{"formula": "actinium beryllium thorium nitride AcBeThN3", "sg": "P21/m", "xc": "ML-r2SCAN meta-GGA", "direction-averaged phonon thermal conductivity of the isotopically pure crystal at 300 K from the Boltzmann transport equation with r2SCAN [W/m·K]": 4.0}